crystal & symmetry & theory & bulk elastic modulus [GPa] \\
\hline
NaLiIn2Te4Se2 & P-1 & ML-r2SCAN+rVV10 & 22.5 \\